Values estimated by a neural network for known or invented materials (not first-principles results)

According to ML-DFT (r2SCAN), non-crystalline AlYOx (Al:Y = 54:46) (remark: a learned potential made the glass) has a static dielectric constant of 13.2.
At the ML-DFT (r2SCAN) level, amorphous Hf60La30Al10 oxynitride with 49% N (remark: a learned potential made the glass) shows a static dielectric constant of 23.5.
At the ML-DFT (r2SCAN) level, amorphous N53W35H12 at 2.571 g/cm³ (remark: a learned potential made the glass) shows a static dielectric constant of 14.4.
At the ML-DFT (r2SCAN) level, amorphous Y88Bi12 oxide (remark: a learned potential made the glass) shows a static dielectric constant of 19.6.
According to ML-DFT (r2SCAN), non-crystalline Si-Hf-La-O-N (cation ratio Si:Hf:La = 70:17:13, N/(N+O) = 0.34) (remark: a learned potential made the glass) has a static dielectric constant of 10.4.
According to ML-DFT (r2SCAN), amorphous Al41Y27Ni23Ge9 oxide (remark: a learned potential made the glass) has a static dielectric constant of 12.2.
At the ML-DFT (r2SCAN) level, non-crystalline In0.46Pb0.46Sn0.08Ox (remark: a learned potential made the glass) shows a static dielectric constant of 18.1.
At the ML-DFT (r2SCAN) level, non-crystalline magnesium-sulfur (10 at.% Mg and 90 at.% S) (remark: a learned potential made the glass) shows a static dielectric constant of 5.46.
At the ML-DFT (r2SCAN) level, amorphous O56Si44 at 2.513 g/cm³ (remark: a learned potential made the glass) shows a static dielectric constant of 7.24.
According to ML-DFT (r2SCAN), non-crystalline W–Sb–Se–S (11 at.% W, 6 at.% Sb, 74 at.% Se and 9 at.% S) (remark: a learned potential made the glass) has a static dielectric constant of 10.7.
At the ML-DFT (r2SCAN) level, non-crystalline Hf0.75Y0.2Al0.05Ox (remark: a learned potential made the glass) shows a static dielectric constant of 18.8.
According to ML-DFT (r2SCAN), amorphous S65C35 at 2.555 g/cm³ (remark: a learned potential made the glass) has a static dielectric constant of 7.8.